# A fitted model's guesses for real and hypothetical materials (not first-principles results)

Compound, Symmetry, Functional, Hole effective mass in the ab plane [m0]
Ba2Sr2As2O, No. 139, ML-r²SCAN+rVV10, 0.32
Zr2(CN2)N2, No. 164, ML-DFT-r2SCAN, 1.55
TlCdBiCl6, No. 149, ML-r²SCAN+U+rVV10, 1.40
In3SCl7, No. 115, ML-r²SCAN+rVV10, 4.3
Ca2Pt3O8, No. 166, ML-DFT-r2SCAN, 2.84
MnScInF6, P312, ML-r²SCAN+U, 2.29
TlGeCsCl6, P312, ML-r²SCAN+U+rVV10, 7.4
MgGa2Se4, No. 166, ML-r²SCAN+rVV10, 1.16
Tl3In3NpS8, R-3m, ML-r²SCAN+rVV10, 0.77
Rb3CsAg2H6, No. 164, ML-DFT-r2SCAN, 1.94
LiTlOsBr6, P312, ML-r²SCAN+rVV10, 4.0
NiHfSO6, No. 163, ML-r²SCAN+U, 5.3
Sr3DyCoO6, No. 167, ML-DFT-r2SCAN, 6.4
BiYGeO4, No. 159, ML-DFT-r2SCAN, 1.70
CsCaF2Br, No. 123, ML-r²SCAN+rVV10, 2.28
LuCrO4, I4122, ML-r²SCAN+U, 8.7
Rb3Tl(SeO4)2, No. 164, ML-DFT-r2SCAN, 2.54
CaPb2Au5F20, No. 97, ML-DFT-r2SCAN, 11.9
CsCuC2, No. 131, ML-DFT-r2SCAN, 1.47
RaIF, No. 129, ML-r²SCAN+rVV10, 1.29
Sc3CrAgO8, No. 148, ML-DFT-r2SCAN, 3.3
CsPdSe, No. 160, ML-DFT-r2SCAN, 1.06
CsIrS2O8, P-3, ML-DFT-r2SCAN, 11.5
NaNbO3, R-3, ML-DFT-r2SCAN, 3.6
Ba3Sc2O5Se, No. 123, ML-DFT-r2SCAN, 0.82
MnCo3O8, No. 166, ML-r²SCAN+U+rVV10, 3.4
BeGeS2, P3m1, ML-r²SCAN+rVV10, 0.64
CsLi2AcP2, No. 164, ML-r²SCAN+rVV10, 0.78
CdRuO4, No. 88, ML-DFT-r2SCAN, 4.5
CaGe2SbO6, No. 146, ML-r²SCAN+U, 2.15
Cs5K3Br8, No. 166, ML-r²SCAN+rVV10, 3.09
LiY3Ti2O9, No. 164, ML-DFT-r2SCAN, 1.77